Rough figures, taken from calculations and perturbed at random.

The entry for a S–Y defect pair (SO–YHf) in monoclinic HfO2 (remark: the host may rearrange around S_O–Y_Hf(+5); S_O–Y_Hf(+5) may not be converged; a level of S_O–Y_Hf may be missing) records the approximate DFT-HSE06 metastable (5+/4+) defect level above the top of the valence band as about 2.19 eV.
If you need the metastable (1+/0) defect level above the top of the valence band for Hf on Si's site next to interstitial H in α-quartz SiO2 (P3221), approximate DFT-r2SCAN gives 4.54 eV.
With the approximate DFT-r2SCAN functional, the metastable (2-/3-) defect level above the top of the valence band for Sn on Hf's site next to Y on Hf's site in monoclinic HfO2 (P21/c) works out to 3.66 eV.
In approximate DFT-HSE06, the metastable (0/1-) defect level above the top of the valence band associated with a P–H defect pair (P_Si–H_i) in Si2N2O (Cmc21) is about 6.0 eV.
As for Li on Ga's site next to S on O's site in beta-Ga2O3 (C2/m), the metastable (3+/2+) defect level above the top of the valence band with approximate DFT-r2SCAN comes out at 0.6 eV.
Modelling a S–O defect pair (S_O–O_i) in low quartz (SiO2) with approximate DFT-r2SCAN, one finds that the metastable (1-/2-) defect level above the top of the valence band is 4.3 eV.
The table lists the approximate DFT-HSE06 metastable (2+/1+) defect level above the top of the valence band for a Mg–Mg defect pair (MgC–MgC) in cubic diamond (C) (remark: Mg_C–Mg_C(+2) is lower with its parts further apart; Mg_C–Mg_C(+2) may not be converged; a lower state of Mg_C–Mg_C(+2) may be missing) as about 1.5 eV.
We consider B on Si's site next to F on O's site in Si2N2O (Cmc21), for which the approximate DFT-HSE06 metastable (0/1-) defect level above the top of the valence band is about 6.72 eV.
Method: approximate DFT-HSE06; property: metastable (0/1-) defect level above the top of the valence band; structure: N substituting for O (NO) in m-HfO2; value: 1.98 eV.
For the metastable (0/1-) defect level above the top of the valence band for a Zr–vacancy defect pair (ZrLa–VO) in hexagonal La2O3 (P-3m1), the approximate DFT-HSE06 value is about 4.76 eV.
The approximate DFT-HSE06 data give the metastable (1+/0) defect level above the top of the valence band for a N–H defect pair (N_O–H_i) in rhombohedral LaAlO3 as about 0.55 eV.
The entry for a N–Y defect pair (NO–YHf) in HfZrO4 (Pc, ordered alloy) (remark: the host may rearrange around N_O–Y_Hf(+6); N_O–Y_Hf(+6) may not be converged) records the approximate DFT-HSE06 metastable (6+/5+) defect level above the top of the valence band as 0.96 eV.
As for a C–Sn defect pair (CO–SnHf) in monoclinic HfO2, the metastable (1-/2-) defect level above the top of the valence band with approximate PBE0 comes out at 3.55 eV.
With exchange and correlation described by approximate DFT-r2SCAN, the metastable (4+/3+) defect level above the top of the valence band for a C–Ga defect pair (C_O–Ga_i) in beta-Ga2O3 is about 0.26 eV.
Turning to a Ca–Ca defect pair (CaGa–CaGa) in hexagonal GaN (remark: the host may rearrange around Ca_Ga–Ca_Ga(+1)), the approximate DFT-r2SCAN metastable (1+/0) defect level above the top of the valence band amounts to 0.08 eV.
Note on a Ga–O defect pair (GaAl–ON) in wurtzite AlN (P63mc): metastable (0/1-) defect level above the top of the valence band with approximate DFT-r2SCAN is 3.46 eV.
